GaPSe2S2 (P1) / ML-r²SCAN+rVV10 (remark: without LO-TO splitting) / maximum zone-center phonon frequency (no LO-TO splitting) 524 1/cm
orthorhombic YF3(010) with a cubic CoSi(100) overlayer / ML-r²SCAN+rVV10 with HSE06 band edges (remark: this method failed a lab check) / n-type Schottky barrier height 3.46 eV
Ca2I2O2 (No. 12) / ML-r²SCAN+rVV10 / compression modulus 23.1 GPa
β-Al1.25In0.25Ga0.5O3/β-AlIn0.25Ga0.75O3 on β-In0.5Ga1.5O3(001) / an ML model of a dielectric-dependent hybrid + spin-orbit coupling (remark: this method failed a lab check) / conduction band offset ΔEc (positive if lower in β-Al1.25In0.25Ga0.5O3) -0.12 eV